CdO3Sc2 (Cmmm) by ML-DFT (r2SCAN) => resistivity at 300 K 23 μΩ cm
La2GeSi2 (C2/m) by ML-hybrid DFT (HSE06) => predicted band gap 0.0 eV
KO5Tl3U (Cm), (0 2 1) face, from the bulk band edges by ML-DFT (r2SCAN) => ionization potential 4.6 eV
TaC (100)–PtS2 monolayer interface by ML-r2SCAN+rVV10 with HSE06 band edges (remark: this method failed a lab check) => electron barrier 0.7 eV
Fe3GaN4 (P-4m2), (1 1 4) face by ML-DFT (r2SCAN) => surface energy 1.7 J/m²
non-crystalline Sb6Se35Te59 by ML-r2SCAN with HSE06's shift (remark: a learned potential made the glass; this method failed a lab check) => predicted Tauc gap 0.6 eV
CsGa4K3O8 (P1) by ML-DFT-PBEsol => bulk modulus 58 GPa
Ag2MnTe3 (Cc), neutral Te vacancy defect, Te-rich by ML-r2SCAN+rVV10 => formation energy 1.3 eV
calcium sulfide (CaS) (Fm-3m), Zr dopant on a Ca site by ML-hybrid DFT (HSE06) (remark: further charges may be stable) => transition level above valence band (+1/0) 3.0 eV
InAlP (In content 12.5%)/AlAsP (P content 43.75%) heterojunction, coherently strained to (001)-oriented GaAs by ML-HSE06 with spin–orbit coupling (remark: this method failed a lab check) => electron barrier from the first layer into the second 0.1 eV
Au2TiZn3 (C2/m) by ML-DFT (r2SCAN) => plasma frequency 3.3 eV
SmMnGe (Pnma) by ML-DFT (r2SCAN) => shear modulus 51 GPa
AsGaSZn (R3m), Tm dopant on a Zn site by ML-r2SCAN with HSE06 band edges (remark: further charges may be stable; 4f levels left out) => transition level above valence band (+1/0) 1.9 eV
Al2Na4Se5 (P1), (1 -1 0) face by ML-DFT (r2SCAN) => ionization potential 4.8 eV
NbRh4In3 (I4/mmm) by ML-DFT (r2SCAN) => predicted band gap 0.0 eV
FNO2Zn4 (Cmcm) by ML-hybrid DFT (HSE06) => electronic permittivity 3.8
SrIn2P2 (P63/mmc), N on P's site, in the growth that favours it most by ML-r2SCAN+rVV10 with HSE06 band edges (remark: further charges may be stable) => formation energy with Fermi level in mid gap 1.4 eV
AlNi2Zr (Pnma), (1 1 0) face by ML-DFT (r2SCAN) => surface energy 2.0 J/m²
cubic TiC (100) contact on cubic CaSe (100) by ML-r2SCAN+rVV10 with HSE06 band edges (remark: this method failed a lab check) => electron barrier 1.9 eV
Pd2S4Sc6Te3Y3 (P-3m1), (01-11) face by ML-DFT (r2SCAN) => work function 3.2 eV
rubidium magnesium fluoride (RbMgF3) (P6_3/mmc), Rb vacancy defect, in the growth that favours it most by ML-r2SCAN with HSE06 band edges (remark: further charges may be stable) => formation energy with Fermi level in mid gap -1.1 eV
Mg2O4Pd (Cmmm) by ML-r2SCAN+U and HSE06 => electronic permittivity 4.2
K4AgAuP2 (Cmm2) by ML-r2SCAN+rVV10 => formation energy -0.5 eV per atom
LiN4S2Sc (Pbcn), (0 1 0) face by ML-r2SCAN+rVV10 => surface energy 0.6 J/m²